Output of a DFT surrogate for materials that may not exist

When Al0.4375Ga0.5625As0.8125Sb0.1875/In0.75Al0.25As0.0625P0.9375 on InP(001) is calculated with ML-HSE06 + spin-orbit coupling (remark: this method failed a lab check), the valence band lineup (first layer measured from the second layer) is 0.5 eV. We ran an ML model of a dielectric-dependent hybrid + spin-orbit coupling on β-Al1.5Ga0.5O3/β-Al0.5In0.5GaO3 on β-Al0.75Ga1.25O3(001) (remark: this method failed a lab check) and found that its conduction band lineup (second layer measured from the first layer) is -1.4 eV.